{"formula": "SrGaCoSiAu", "sg": "I-4m2, no. 119", "xc": "ML-r2SCAN", "Drude plasma frequency [eV]": 3.42}
{"formula": "Nb6RhAl", "sg": "Pm-3, no. 200", "xc": "ML-r2SCAN", "Drude plasma frequency [eV]": 3.38}